Machine-learning estimates, not calculations

Pm-3m ThRh3(110) on Pm-3m ZrRu(110) by ML-estimated r²SCAN+rVV10 => ideal work of separation (W_sep) 4.5 J m⁻²
film of tetragonal Y₂BiO₂(103) on TaN(101̄0) (P6̄m2) by ML-estimated r²SCAN+rVV10 => ideal work of separation (W_sep) 1.3 J m⁻²
film of trigonal Ti₂O(101̄0) on tetragonal PrOI(001) by ML-estimated r²SCAN+rVV10 (remark: this method failed a lab check: work of separation) => ideal work of separation (W_sep) 0.8 J m⁻²
film of cubic ZrMo₂(100) on bcc W(110) by ML-estimated r²SCAN+rVV10 => ideal work of separation (W_sep) 5.2 J m⁻²
baddeleyite-structured ZrO₂(111) covered by TiAl(101) by ML-estimated r²SCAN+rVV10 (remark: this method failed a lab check: a work of adhesion's change between two substrates) => separation work 1.8 J m⁻²
film of CaCu5-type YCo₅(0001) on cubic Ir(111) by ML-estimated r²SCAN+rVV10 => ideal work of separation (W_sep) 4.8 J m⁻²
film of tetragonal CrO₂(101) on rhombohedral RbLuSe₂(101̄1) by ML-estimated r²SCAN+rVV10 (remark: this method failed a lab check: work of separation) => ideal work of separation (W_sep) 0.6 J m⁻²
film of tetragonal HgI₂(001) on cubic BaZrO₃(110) by ML-estimated r²SCAN+rVV10 => ideal work of separation (W_sep) 0.3 J m⁻²
film of C15 NdPt₂(100) on tetragonal YSi₂(103) by ML-estimated r²SCAN+rVV10 => ideal work of separation (W_sep) 3 J m⁻²
film of hexagonal Ru(0001) on cubic ScSb(100) by ML-estimated r²SCAN+rVV10 => ideal work of separation (W_sep) 2.7 J m⁻²
film of fcc Al(100) on monoclinic Sr₂Ru₃O₁₀(101̄) by ML-estimated r²SCAN+rVV10 => ideal work of separation (W_sep) 3.9 J m⁻²
film of monoclinic Ir₄Si₅(001) on orthorhombic SrH₂(100) by ML-estimated r²SCAN+rVV10 (remark: this method failed a lab check: work of separation) => ideal work of separation (W_sep) 2 J m⁻²
film of fcc Pb(100) on rock-salt KF(100) by ML-estimated r²SCAN+rVV10 (remark: this method failed a lab check: work of separation) => ideal work of separation (W_sep) 0.2 J m⁻²
Sr(111) on ZrSi(210) (FeB structure) by ML-estimated r²SCAN+rVV10 (remark: this method has passed no lab check, and failed one on pairs that react) => separation work 1.6 J m⁻²
film of orthorhombic Ag₂SO₄(011) on tetragonal TmOI(001) by ML-estimated r²SCAN+rVV10 => ideal work of separation (W_sep) 0.4 J m⁻²
film of C15 HfMo₂(111) on tetragonal AgAlSe₂(101) by ML-estimated r²SCAN+rVV10 (remark: this method failed a lab check: work of separation) => ideal work of separation (W_sep) 2.4 J m⁻²
film of rutile RuO₂(101) on tetragonal CdSnP₂(110) by ML-estimated r²SCAN+rVV10 (remark: this method failed a lab check: work of separation) => ideal work of separation (W_sep) 1.2 J m⁻²
film of hexagonal Ru₂B₃(101̄0) on α-Pa(110) by ML-estimated r²SCAN+rVV10 => ideal work of separation (W_sep) 5.1 J m⁻²
film of B2 ErMg(100) on cubic YB₁₂(100) by ML-estimated r²SCAN+rVV10 => ideal work of separation (W_sep) 3.8 J m⁻²
film of hcp Er(101̄0) on cubic SrPd₂(100) by ML-estimated r²SCAN+rVV10 => ideal work of separation (W_sep) 2.9 J m⁻²
film of D0a TaNi₃(001) on fcc Cu(111) by ML-estimated r²SCAN+rVV10 => ideal work of separation (W_sep) 4.1 J m⁻²
film of tetragonal CuGaS₂(110) on fluorite CaF₂(111) by ML-estimated r²SCAN+rVV10 => ideal work of separation (W_sep) 0.3 J m⁻²
film of tetragonal FePt(101) on cubic CaTe(100) by ML-estimated r²SCAN+rVV10 (remark: this method failed a lab check: work of separation) => ideal work of separation (W_sep) 1.2 J m⁻²
film of tetragonal TiGa₃(001) on tetragonal Ti₅Te₄(110) by ML-estimated r²SCAN+rVV10 => ideal work of separation (W_sep) 1.5 J m⁻²
film of tetragonal SrGa₄(112) on orthorhombic PtO₂(110) by ML-estimated r²SCAN+rVV10 (remark: this method failed a lab check: work of separation) => ideal work of separation (W_sep) 3.3 J m⁻²
film of orthorhombic Ba₂PdF₆(100) on cubic HfPdSn(100) by ML-estimated r²SCAN+rVV10 => ideal work of separation (W_sep) 2 J m⁻²
film of cubic LaSn₃(111) on hexagonal Cd(101̄1) by ML-estimated r²SCAN+rVV10 => ideal work of separation (W_sep) 1.3 J m⁻²
film of TaN(101̄0) (P6̄m2) on β-Mo₂N(001) by ML-estimated r²SCAN+rVV10 => ideal work of separation (W_sep) 4.3 J m⁻²
Fm-3m Co(111) on P63mc ZnO(0001)B by ML-estimated r²SCAN+rVV10 (remark: this method failed a lab check: work of separation) => ideal work of separation (W_sep) 2.1 J m⁻²
film of trigonal La₂O₂Se(0001) on P-AuBr(001) by ML-estimated r²SCAN+rVV10 => ideal work of separation (W_sep) 0.3 J m⁻²
film of β-Lu₂Si₂O₇(110) on tetragonal SmSF(001) by ML-estimated r²SCAN+rVV10 => ideal work of separation (W_sep) 0.7 J m⁻²
R3c BiFeO3(11-20) on Pnma YScO3(100) by ML-estimated r²SCAN+rVV10 => ideal work of separation (W_sep) 2.8 J m⁻²